Surrogate-model predictions

At the ML-estimated r2SCAN+rVV10 level, orthorhombic ThSe2(100) grown on hexagonal BeO(11-20) shows an ideal work of separation (W_sep) of 0.3 J m-2.
At the ML-estimated r2SCAN+rVV10 level, hexagonal Ti3Se4(10-10) grown on cubic VH2(110) shows an ideal work of separation (W_sep) of 1.7 J m-2.
At the ML-estimated r2SCAN+rVV10 level, L12-ordered CuAu3(100) grown on face-centered cubic Rh(100) shows an ideal work of separation (W_sep) of 3.71 J m-2.
According to ML-estimated r2SCAN+rVV10, NaCl-type LiI(100) grown on rhombohedral KSmS2(10-14) has an ideal work of separation (W_sep) of 0.57 J m-2.
At the ML-estimated r2SCAN+rVV10 level, K2NiF4-type Ba2ZrS4(001) grown on orthorhombic ScAlN2(010) [wurtzite (10-10)] shows an ideal work of separation (W_sep) of 1.64 J m-2.
According to ML-estimated r2SCAN+rVV10, hexagonal Mg(0001) grown on trigonal Rb2PtC2(10-10) (remark: this method failed a lab check: work of separation) has an ideal work of separation (W_sep) of 0.24 J m-2.
At the ML-estimated r2SCAN+rVV10 level, hexagonal TiB2(0001) grown on Cu3Au-type HfIr3(100) shows an ideal work of separation (W_sep) of 6.8 J m-2.
According to ML-estimated r2SCAN+rVV10, cubic Laves phase YRh2(110) grown on orthorhombic GeAsSe(001) (remark: this method failed a lab check: work of separation) has an ideal work of separation (W_sep) of 1.98 J m-2.